| Crystal | Case | Functional | Remark | Result |
|---|---|---|---|---|
| Nb | Sn in dilute solid solution | ML-DFT-r2SCAN | - | solution energy referenced to the solute's elemental chemical potential -0.80 eV |
| stack of two PbP2Te4 monolayers | - | ML-r2SCAN+rVV10 | this method failed a lab check | W_sep 0.329 J/m² |